Estimates from a network trained on simulations for possibly hypothetical materials (not simulated directly).

We ran ML-DFT (r2SCAN) on orthorhombic GdNbO4 in Cmc21, No. 36 and found that its optical permittivity ε_opt is 4.91.
When La7LuInAl7O24 in P1 is calculated with ML-DFT (r2SCAN), the r2SCAN-calculated ε_inf is 4.27.
When monoclinic NaSbO2 in C2/m, No. 12 is calculated with ML-hybrid DFT (HSE06), the optical permittivity ε_opt is 3.84.
When cubic Cs2MnFe(CAs)6 in Fm-3m, No. 225 is calculated with ML-DFT (r2SCAN), the r2SCAN-calculated ε_inf is 6.63.
When strontium chlorapatite (Sr5(PO4)3Cl) is calculated with ML-DFT (r2SCAN), the optical permittivity ε_opt is 2.79.
We ran ML-hybrid DFT (HSE06) on monoclinic Hf3Mg6In4Si3O24 in C2, No. 5 and found that its optical permittivity ε_opt is 3.36.
When β-NaFeO2-type CdGeN2 is calculated with ML-hybrid DFT (HSE06), the optical permittivity ε_opt is 5.55.
We ran ML-r2SCAN and r2SCAN+rVV10 on monoclinic C10H10O2S2 in C2/c, No. 15 and found that its optical permittivity ε_opt is 3.16.
When Sr2CaTeO6 in P21/c is calculated with ML-hybrid DFT (HSE06), the optical permittivity ε_opt is 3.30.
We ran ML-DFT (r2SCAN) on GeS2 in I-42d and found that its r2SCAN-calculated ε_inf is 5.30.
We ran ML-hybrid DFT (HSE06) on monoclinic C2H6N4KO4As in C2/c, No. 15 and found that its optical permittivity ε_opt is 2.49.
We ran ML-hybrid DFT (HSE06) on orthorhombic Al4VO7 in Cmcm, No. 63 and found that its optical permittivity ε_opt is 2.77.
When hexagonal CsGdBeS3 in P63, No. 173 is calculated with ML-DFT (r2SCAN), the r2SCAN-calculated ε_inf is 4.55.
We ran ML-hybrid DFT (HSE06) on orthorhombic LaScSi3O9 in Fmm2, No. 42 and found that its optical permittivity ε_opt is 2.94.
We ran ML-hybrid DFT (HSE06) on triclinic Mn2ZnAgBiC2O10 in P-1, No. 2 and found that its optical permittivity ε_opt is 3.89.
We ran ML-hybrid DFT (HSE06) on monoclinic CAsOF7 in Cm, No. 8 and found that its optical permittivity ε_opt is 1.87.
We ran ML-DFT (r2SCAN) on rhombohedral Sn16PoS31 in R3m, No. 160 and found that its r2SCAN-calculated ε_inf is 7.05.
We ran ML-hybrid DFT (HSE06) on cubic Pb2YAl3O8 in Pn-3m, No. 224 and found that its optical permittivity ε_opt is 3.49.
When triclinic Pb15MnS48 in P1, No. 1 is calculated with ML-hybrid DFT (HSE06), the optical permittivity ε_opt is 8.3.
When monoclinic Na4Ti5Cr2NiS16 in C2/m, No. 12 is calculated with ML-HSE06, on the structure from r2SCAN+U, the optical permittivity ε_opt is 7.33.
We ran ML-DFT (r2SCAN) on triclinic BiScTa2O8 in P-1, No. 2 and found that its optical permittivity ε_opt is 5.17.
We ran ML-DFT (r2SCAN) on monoclinic Al6C3N2 in C2/m, No. 12 and found that its r2SCAN-calculated ε_inf is 6.27.
When CsTi2SbO6 in P63 is calculated with ML-hybrid DFT (HSE06), the optical permittivity ε_opt is 3.41.
We ran ML-hybrid DFT (HSE06) on orthorhombic Al3OF7 in Cmm2, No. 35 and found that its optical permittivity ε_opt is 2.04.